## BaAl2SnO6 [R-3]
ML-r2SCAN results
effective mass (holes): 2.89 m0

## NaSr3IrO6 [R-3c]
ML-r2SCAN results
effective mass (holes): 4.6 m0